# Properties predicted by machine learning for real and hypothetical materials

Q: What does ML-DFT-r2SCAN give for the (100) surface of La2Cu7Ga3 (P2/m)?
A: The surface energy per unit area is 1.26 J/m^2.

Task: estimate the ML-DFT-r2SCAN result for the (10-11) face of CaSc2TiO6 (R3, #146).
Answer: surface energy per unit area 1.31 J/m^2

Task: estimate the ML-DFT-r2SCAN result for the (2 1 1) face of MnFeIrAl (F-43m, #216).
Answer: surface energy per unit area 2.30 J/m^2

Task: estimate the ML-r2SCAN+rVV10 result for the (310) surface of Mn3Ge4Te7 (P-1).
Answer: surface energy per unit area 0.41 J/m^2